Machine-learning estimates, not calculations

alpha-quartz GeO2 (space group P3121), N on O's site next to interstitial F / ML-estimated DFT-HSE06 / pairing energy (N_O^{×} + F_i′ -> (N_O–F_i)′, energy cost of separating the pair): 0.27 eV
c-boron nitride, Mg_B-Va_B pair / ML-predicted DFT-HSE06 / pairing energy (Mg_B^{×} + Va_B^{•} -> (Mg_B–Va_B)^{•}, energy cost of separating the pair): 2.39 eV
theta-alumina, Zr-for-Al substitution complexed with an interstitial vanadium atom / ML-predicted DFT-HSE06 / pairing energy (Zr_Al^{×} + vanadium_i^{×} -> (Zr_Al–vanadium_i)^{×}, energy cost of separating the pair): 1.31 eV
beta-gallium oxide (space group C2/m, #12), P_O-Va_O pair / estimated DFT-HSE06 / pairing energy (P_O^{•} + Va_O^{••} -> (P_O–Va_O)^{•••}, energy cost of separating the pair): 0.03 eV
sphalerite (zinc sulfide), In_Zn-P_S pair / ML-estimated DFT-HSE06 / pairing energy (neutral defects, energy cost of separating the pair): 3.3 eV
MgO (magnesium oxide), P_O-Ti_Mg pair / estimated DFT-HSE06 / pairing energy (P_O′ + Ti_Mg^{•} -> (P_O–Ti_Mg)^{×}, energy cost of separating the pair): 1.4 eV
4H-silicon carbide (space group P6_3mc, #186), Cl_Si-In_Si pair / estimated DFT-HSE06 / pairing energy (neutral defects, energy cost of separating the pair): 2.62 eV
β-Si3N4 (space group P63/m), Ba on Si's site next to Fe on Si's site / ML-DFT-HSE06 / pairing energy (Ba_Si′′ + Fe_Si′ -> (Ba_Si–Fe_Si)′′′, energy cost of separating the pair): -0.67 eV
hexagonal lanthanum oxide (space group P-3m1, #164), Be_La-P_O pair / ML-estimated DFT-HSE06 / pairing energy (Be_La′ + P_O′ -> (Be_La–P_O)′′, energy cost of separating the pair): 1.06 eV
GaN (gallium nitride), O_N-Fe_i pair / ML-estimated DFT-HSE06 / pairing energy (O_N^{•} + Fe_i^{•} -> (O_N–Fe_i)^{••}, energy cost of separating the pair): -0.61 eV
wurtzite beryllium oxide (space group P6_3mc, #186), B_Be-C_i pair / ML-estimated DFT-HSE06 / pairing energy (B_Be^{•} + C_i^{••} -> (B_Be–C_i)^{•••}, energy cost of separating the pair): -0.57 eV
wurtzite AlN (space group P63mc), Mn on Al's site next to interstitial N / ML-DFT-HSE06 / pairing energy (Mn_Al′ + N_i′′′ -> (Mn_Al–N_i)′′′′, energy cost of separating the pair): -0.81 eV